1. a-Mg0.51Bi0.32Al0.17O1.245: ML-r2SCAN+rVV10 (remark: a learned potential made the glass) density 5.6 g/cm³